Properties predicted by machine learning for materials that may not exist:

- rhombohedral CsLi6NbO6 (R-3m): ML-r2SCAN hole mass 2.0 m_e
- triclinic Li2In2W3SeO16 (P-1): ML-r2SCAN electronic permittivity by r2SCAN 4.3
- amorphous S41Si9Te50: ML-r2SCAN with HSE06's shift (remark: a learned potential made the glass; this method failed a lab check) predicted Tauc gap 0.7 eV
- BaInTaO5 (C2/c): ML-r2SCAN electronic permittivity 4.1
- orthorhombic Ca2OGeSi2 (Fmmm): ML-r2SCAN bulk modulus 67 GPa
- Zn0.125Cd0.875Se/Zn0.5Cd0.5Se on Zn0.25Cd0.75Se(001): ML-HSE06 with spin–orbit coupling (remark: this method failed a lab check) hole barrier from the first layer into the second 0.0 eV
- MoSe2 (0001) on a t-HfO2 (101) substrate: ML-r2SCAN+rVV10 with HSE06 band edges valence offset (film less substrate) 2.8 eV
- Y16Bi15SiO48 (P-1), (11-1) surface: ML-r2SCAN surface energy 0.7 J/m2
- ZrSiSe–1L PdS2 interface: ML-r2SCAN+rVV10 with HSE06 band edges (remark: this method failed a lab check) electron barrier 0.9 eV
- crystalline MoNbN2 on amorphous ZrO2: ML-r2SCAN (remark: a learned potential made the glass) unrelaxed work of separation 2.3 J/m²
- KNb0.5Sb0.5O3/BaSn0.5Ti0.5O3 interface, pseudomorphic on AgNbO3(001): an ML model of a dielectric-dependent hybrid with spin–orbit coupling (remark: this method failed a lab check) electron barrier from the first layer into the second 0.6 eV
- Ru (0001) deposited on LaZn5 (11-21): ML-r2SCAN+rVV10 (remark: this method failed a lab check) work of separation 3.8 J/m²
- a-Al2O3–FeTi interface, interfacial oxygen 4.5 nm⁻²: ML-r2SCAN (remark: a learned potential made the glass; this method failed a lab check) effective work function 3.9 eV
- orthorhombic KAuSe (Cmcm), Ni incorporated on the Se sublattice (Ni_Se): ML-r2SCAN+rVV10 with HSE06 band edges (remark: further charges may be stable) transition level above valence band (+1/0) 0.3 eV
- amorphous Ge5Si14Te81: ML-r2SCAN (remark: a learned potential made the glass) static dielectric constant 22
- ZrSiSe–1L GaTe interface: ML-r2SCAN+rVV10 with HSE06 band edges (remark: this method failed a lab check) electron barrier 1.3 eV